Nd0.8Ce0.2 intermetallic — ML-estimated elastic constant C13: 22 GPa